A fitted model's guesses for known or invented materials

Calculations on RuO2 (100) (P42/mnm) deposited on AuSn (10-10) (P63/mmc) with ML-r²SCAN+rVV10 (remark: this method failed a lab check) yield a work of separation of 1.3 J m⁻².
Calculations on RuAl (100) (Pm-3m) deposited on Si (100) (Fd-3m), lattice match 3 with ML-r²SCAN+rVV10 (remark: this method failed a lab check) yield a work of separation of 5.7 J m⁻².